Values estimated by a neural network for possibly hypothetical materials (not first-principles results)

## orthorhombic RaMg2Se3 in Immm, (103) surface plane
ML-r²SCAN+rVV10 results
ionization energy: 4.84 eV

## orthorhombic Ba2AlSi in Amm2
ML-DFT (r2SCAN) results
estimated band gap: 0.00 eV

## ZrN(100) contact to 1L-PtS2
ML-r²SCAN+rVV10 with HSE06 band edges results
remark: this method failed a lab check
electron barrier: 0.90 eV

## orthorhombic ordered MgTe0.25S0.75 in Pmn2_1, (010) surface plane
ML-r²SCAN+rVV10 results
ionization energy: 6.31 eV